* SnAu2ZnSb [P4/nmm]: ML-r2SCAN plasma frequency 6.09 eV
* Pb4Hg2Cs [Cmmm]: ML-r2SCAN plasma frequency 4.48 eV
* Pt3TaS4 [P-6]: ML-r2SCAN plasma frequency 2.44 eV
* Zr2CoP [Amm2]: ML-r2SCAN plasma frequency 2.59 eV
* trinickel aluminide (Ni3Al) [Fddd]: ML-r2SCAN plasma frequency 3.86 eV
* Mn2Ni3P [R-3m]: ML-r2SCAN plasma frequency 3.13 eV
* Ag9Ga2AlTi2 [P-4m2]: ML-r2SCAN plasma frequency 3.36 eV
* MnFeV2 [P4/mmm]: ML-r2SCAN plasma frequency 4.62 eV
* Ir6ZrSc5 [Cmmm]: ML-r2SCAN plasma frequency 4.74 eV
* Cu6GaZn [P-6m2]: ML-r2SCAN plasma frequency 7.81 eV
* InSiSbP [P3m1]: ML-r2SCAN+rVV10 plasma frequency 3.02 eV
* La8Y21Zr3Fe2Ni14 [Pmma]: ML-r2SCAN plasma frequency 1.64 eV
* Pt2Sr2P3 [C2/m]: ML-r2SCAN plasma frequency 3.12 eV
* Al4Mo3Ti9 [Pmm2]: ML-r2SCAN plasma frequency 1.97 eV
* Zn3Co [Cm]: ML-r2SCAN plasma frequency 3.37 eV
* Rh2Pt7 [C2/m]: ML-r2SCAN+rVV10 plasma frequency 6.32 eV
* Mn3SbAs2Pd3 [F-43m]: ML-r2SCAN plasma frequency 3.73 eV
* Zn5Si [P4/mmm]: ML-r2SCAN plasma energy in r2SCAN 9.91 eV
* IrRhMgGe [F-43m]: ML-r2SCAN plasma frequency 4.21 eV
* Ga4CoY2P2 [I4/mmm]: ML-r2SCAN plasma frequency 3.72 eV
* PdRh4La2Sb3 [P-4m2]: ML-r2SCAN plasma frequency 2.81 eV
* Fe3Al4Sc3B2 [Cm]: ML-r2SCAN plasma frequency 1.72 eV
* NiRh4Zr5 [P-4m2]: ML-r2SCAN plasma frequency 4.85 eV
* RuSn2NbMg4 [Fm-3m]: ML-r2SCAN plasma frequency 3.48 eV
* SnCoNb6 [Pm-3]: ML-r2SCAN plasma frequency 2.80 eV
* RhLaYS3 [Cmcm]: ML-r2SCAN+rVV10 plasma frequency 2.09 eV
* Cu6Co3Fe4Al5Sc [P4/mmm]: ML-r2SCAN plasma frequency 3.72 eV
* ZnIr5Mg2As2 [P4/mbm]: ML-r2SCAN plasma frequency 3.94 eV
* TmOs2Si2 [I4/mmm]: ML-r2SCAN plasma frequency 4.87 eV
* Sn2Ag2Ca3 [C2/m]: ML-r2SCAN plasma frequency 3.26 eV
* La14InSi7BiC7 [P-43m]: ML-r2SCAN+rVV10 plasma frequency 1.39 eV
* AuPt2RuGdLa3 [P4/nmm]: ML-r2SCAN plasma frequency 3.57 eV